Estimates for ideal, clean interfaces

| formula | theory | remark | work per unit area to separate the interface into two free surfaces [J/m^2] |
|---|---|---|---|
| TaN(10-10) (P-62m)/LaOCl(001) | surrogate r2SCAN+rVV10 | this method failed a lab check: work of separation | 0.76 |